Estimates for ideal, clean interfaces

Calculations on cubic LaRh$_2$(100) covered by hexagonal HfB$_2$(11$\bar{2}$0) with surrogate r²SCAN+rVV10 yield a work of separation of 4 J/m².
Calculations on orthorhombic Zn$_2$SnO$_4$(010) [spinel (110)] covered by cubic LaMg$_2$(100) with surrogate r²SCAN+rVV10 (remark: this method failed a lab check: work of separation) yield a work of separation of 4 J/m².
With surrogate r²SCAN+rVV10, we obtain for Ni(001) bonded to MoN-terminated MoN(11$\bar{2}$0) (remark: this method has passed no lab check, and failed one on pairs that react) a work of separation of 3.8 J/m².
Calculations on CsCl-type TbZn(110) covered by cubic ScS(100) with surrogate r²SCAN+rVV10 yield a work of separation of 1.4 J/m².
Calculations on fcc Ag(110) covered by orthorhombic Cr$_3$C$_2$(001) with surrogate r²SCAN+rVV10 yield a work of separation of 2.5 J/m².
Calculations on tetragonal Zr$_3$Si(100) covered by B2 HoMg(100) with surrogate r²SCAN+rVV10 yield a work of separation of 2.7 J/m².
With surrogate r²SCAN+rVV10, we obtain for fcc Al(100) covered by fcc Co(110) a work of separation of 4.2 J/m².
With surrogate r²SCAN+rVV10, we obtain for tetragonal Sn(100) covered by rhombohedral B$_{13}$C$_2$(0001) a work of separation of 1.8 J/m².